Values estimated by a neural network for known or invented materials (not calculations)

formula & symmetry & case & theory & remark & result \\
\hline
AlP & P6₃mc, hexagonal & (101̄0) face & an ML model of the study of adsorption in HSE06+D4 (starting from r2SCAN's structures) & - & adsorption energy of H by HSE06+D4 0.60 eV \\
Mg₁₀Sc₂Zn₂C₂S₁₁ & Pmm2, orthorhombic & - & ML-r2SCAN & - & bulk modulus 78 GPa \\
Fm-3m Na2S(110) on C2/m Lu2Si2O7(010) & - & - & ML-r2SCAN+rVV10 & this method failed a lab check & work of separation 1.26 J/m² \\
Pm-3m HoMg(100) on Ima2 Ca2Al2O5(110) & - & - & ML-r2SCAN+rVV10 with HSE06 band edges & this method failed a lab check; 4f levels left out & electron barrier 1.16 eV \\
Ca₂Lu₄Zr₃Si₄C & P4/mbm, tetragonal & - & ML-r2SCAN & - & formation energy -0.65 eV per atom \\
amorphous 33.9La₂O₃–23.6Bi₂O₃–42.5HfO₂ (mol%) & - & - & ML-r2SCAN+rVV10 & a learned potential made the glass & Young's modulus 74 GPa \\
ScCu₆Au₆ & Immm, orthorhombic & Cu_Sc + Sc_Cu antisite pair, charge: 0 & ML-r2SCAN & - & energy to exchange two nearby atoms 1.06 eV \\
BiScTe3 & R3m & Si on Te's site, in the growth that favours it most & ML-r2SCAN+rVV10 with HSE06 band edges & further charges may be stable & formation energy with Fermi level in mid gap 1.44 eV \\